Li2PaPuSe4 [P2/m, #10] was studied in ML-r2SCAN+rVV10, where its volume equals 23.5 Å³ per atom.

Within ML-r2SCAN+rVV10, Eu2BBi3 [Pmm2, #25] is found to have a lowest plasma frequency of 1.67 eV.